Estimates, from a fitted model

# ML-estimated highest optical phonon frequency [cm^-1]; ML-estimated thermal conductivity [W m⁻¹ K⁻¹]; ML-estimated heat of formation [eV/atom]
KFePHO5: 2189 3.3 -2.09
Ge₃O₁₀Rb₂Yb₂: 872 3.4 -2.60
Ni₂O: 471 24 -0.62
CsVAs2Se6 [C2]: 351 0.62 -0.56
Ni2YSbO6: 714 5.4 -2.12
K₂NaIn₀.₉₉Ce₀.₀₁F₆ [Fm3̄m]: 529 2.4 -3.01
In0.85Al0.15As: 339 6.7 -0.34
O₇PdSi₂Sr₂: 1023 3.2 -2.92
NbC2: 822 61 -0.34
S₆Ti₂W: 403 6.3 -1.19
AlCsTe₂: 355 1.0 -1.01
As₂Pr [Pnma]: 233 1.9 -1.13
Ge₆O₂₁Rb₂Sc₂Ta₂: 978 2.1 -2.53
Hg₀.₈₂Cd₀.₁₈S: 320 0.77 -0.33
Br₆Cs₂InK: 209 0.48 -1.73
CdHoO₃: 610 4.4 -2.62
Ir₂Sn₂Yb: 230 19 -0.62
Ba₂Br₅K: 144 0.73 -2.46
Rb₂Pt₀.₉₇Pd₀.₀₃Br₆: 242 0.64 -1.18
C₂CsGe₂In: 1139 2.5 0.21
CuH₁₄O₁₁W: 3472 1.9 -1.17
Ag₃K₃LaN₅O₁₇: 1343 0.73 -0.92
AlLu₃Si₆Ti₂: 432 17 -0.70
As₂Pd₃Se₈: 311 2.1 -0.24
MgMoO₆Pb₂ [Fm3̄m]: 832 1.7 -1.94
N₂Pd: 1139 60 0.36
AsCDy₃: 409 9 -0.95
NSi₄: 724 22 -0.16
CaGeN₂: 807 13 -0.84
Cu₀.₂Fe₃.₈N: 646 8 -0.03
CoMnO₆Se₂: 833 2.0 -1.28
ScCuH6Br2N3: 2711 1.6 -0.73